Neural-network predictions for materials that may not exist (not first-principles results)

* amorphous Sb37Ta9Se34S20: ML-r2SCAN+D3 (remark: a learned potential made the glass) estimated band gap Eg excluding band-tail states 1.49 eV
* (NSi2)8Cu(PF6)7F6 [Cmmm, No. 65]: ML-HSE06+D3 estimated energy gap 3.48 eV
* Hf2GeTiO8 [P6_3mc, No. 186]: ML-HSE06 estimated energy gap 4.34 eV
* amorphous Ni62Si21Te17 oxide: ML-r2SCAN+rVV10 (remark: a learned potential made the glass) formation energy E_f -1.91 eV atom⁻¹
* strontium molybdate(VI) (SrMoO4) [I4_1/a, No. 88], oxygen self-interstitial, in the growth that favours it most: ML-r2SCAN with HSE06 band edges (remark: further charges may be stable) defect formation energy E^f for a mid-gap Fermi level 2.61 eV
* CsNbSBr4 [C2, No. 5], cesium-on-bromine antisite, in the growth that favours it most: ML-r2SCAN+rVV10 with HSE06 band edges (remark: further charges may be stable) defect formation energy E^f for a mid-gap Fermi level 1.64 eV
* MoP/ZnO(0001): ML-r2SCAN with HSE06 band edges (remark: this method failed a lab check) Schottky barrier height for electrons -0.11 eV
* amorphous Ge–Al–Sc–O (21.1 at.% Ge, 7.5 at.% Al, 7.2 at.% Sc and 64.2 at.% O): ML-r2SCAN (remark: a learned potential made the glass) estimated electronic gap counting tail states 3.73 eV
* Y2GeN [P63/mmc], (21-30) surface: ML-r2SCAN+rVV10 work function 2.60 eV
* Ca4Mn9Zn2O24 [Imma, No. 74]: ML-HSE06 estimated energy gap 2.73 eV
* amorphous Si–Zr–Ba–O (19.3 at.% Si, 10.5 at.% Zr, 5.3 at.% Ba and 64.9 at.% O): ML-r2SCAN+rVV10 (remark: a learned potential made the glass) modulus of elasticity 71 GPa
* K2CuP [Cmcm], (100) surface: ML-r2SCAN specific surface energy 0.31 J/m²
* Ga3InS (121) [Pnma, No. 62]: ML-RPBE RPBE ΔE_ads(*H) 0.20 eV
* junction between HgxCd1−xS (x = 0.375) and InxGa1−xP (x = 0.375), pseudomorphic on InP(001): ML-HSE06+SOC (remark: this method failed a lab check) Ev(first layer) - Ev(second layer) -0.73 eV
* Hf3Y on top of HfO2, interfacial oxygen 4.5 nm⁻²: ML-r2SCAN (remark: a learned potential made the glass; this method failed a lab check) EWF 3.38 eV
* amorphous SiO2/HfO2 stack with an oxide layer whose cations are 50% magnesium and 50% thorium: ML-r2SCAN (remark: a learned potential made the glass; this method failed a lab check; the HfO2 is largely crystalline) ΔVt -0.342 V